Estimated by a model fitted to DFT

With ML-HSE06, we obtain for B substituting for Al as a nearest neighbour of a single Hf atom replacing Al in alpha-Al2O3 [R-3c] a binding energy (attraction positive) for B_Al(0) + Hf_Al(-1) → B_Al–Hf_Al(-1) of 2.16 eV.

Calculations on a defect pair of a Mn-on-Zn substitution and a vanadium interstitial defect in wurtzite ZnO [P6₃mc] with ML-HSE06 yield a binding energy (positive if they attract) (Mn_Zn(0) + vanadium_i(+1) → Mn_Zn–vanadium_i(+1)) of 0.57 eV.

Calculations on the Ag_Ge-As_Si complex in zinc-blende SiGe (an ordered alloy) with surrogate HSE06 yield a stabilization energy of the pair in Ag_Ge(-1) + As_Si(+1) → Ag_Ge–As_Si(0) of 0.93 eV.

Calculations on the Ga_i-N_i complex in alpha-GaN with ML-predicted HSE06 yield a stabilization energy of the pair in Ga_i(+2) + N_i(+1) → Ga_i–N_i(+3) of 1.03 eV.

Calculations on the Zr_Ce substitutional defect paired with one Cu atom in an interstitial position at nearest-neighbour distance in fluorite CeO2 with surrogate HSE06 yield a binding energy for Zr_Ce(0) + Cu_i(+2) → Zr_Ce–Cu_i(+2) of 0.63 eV.

Calculations on the C_Ga-H_i complex in β-Ga2O3 with surrogate HSE06 yield a binding energy (attraction positive) for C_Ga(+1) + H_i(+1) + 2 e⁻ → C_Ga–H_i(0) of 1.85 eV.

With ML-estimated HSE06, we obtain for Fe substituting for Ga and a single Nb atom replacing In side by side in crystalline InGaZnO4, with Ga and Zn ordered in rows a binding energy (positive if they attract) (Fermi level at the valence band's top) of -0.27 eV.

Calculations on Ga on Si's site next to Zn on Si's site in α-quartz SiO2 [P3221] with surrogate HSE06 yield a Fermi-level-dependent binding energy at the conduction band's bottom of -2.03 eV.